# Approximate values from a learned model for materials that may not exist (not simulated directly)

[ML-r2SCAN+rVV10 shifted to the HSE06 gap] K2RbPoS2 (space group P-62m): refractive index at 589 nm (along c) = 2.66
[ML-DD-RSH-CAM] tetragonal Na2ZnTlS4 (space group No. 82), Y_Zn (remark: further charges may be stable): transition level below conduction band (+1/0) = 0.32 eV
[ML-r2SCAN] monoclinic KLiGdF5 (space group No. 14): distance to the next valence band = 0.000 eV
[ML-r2SCAN+U shifted to the HSE06 gap] trigonal CaAs2F6 (space group No. 162): refractive index at 589 nm (across c) = 1.77